These calculated values have been blurred a little, so none is exact

{"formula": "monoclinic HfO2", "sg": "P21/c", "case": "barium at a hafnium site paired with substitutional yttrium on the hafnium sublattice", "xc": "approximate HSE06", "remark": "Ba_Hf–Y_Hf(-1) has rearranged away from the named sites; the host may rearrange around Ba_Hf–Y_Hf(-1); the host may rearrange around Ba_Hf(0)", "complex binding energy for total charge -1 [eV]": 0.32}